Surrogate-model predictions

BaSnO₃(110)/CuAlTe₂(110) interface by ML-estimated r2SCAN+rVV10 => ideal work of separation (W_sep) 1.51 J/m^2
NdCd(111)/Ac₂O₃(0001) interface by ML-estimated r2SCAN+rVV10 (remark: this method failed a lab check: work of separation) => ideal work of separation (W_sep) 1.32 J/m^2